Properties predicted by machine learning for possibly hypothetical materials

| Crystal | Space group | Functional | Estimated band gap [eV] |
|---|---|---|---|
| CaBe2Sb2 | P-3m1, no. 164 | ML-HSE06 hybrid DFT | 0.6 |
| Mg4Zn3HgTe8 | P1 | ML-HSE06 hybrid DFT | 2.4 |
| Ta4WSe9Au | R3m, no. 160 | ML-HSE06 hybrid DFT | 0.0 |
| FeGaRh2O6 | Pc, no. 7 | ML-HSE06 hybrid DFT | 2.6 |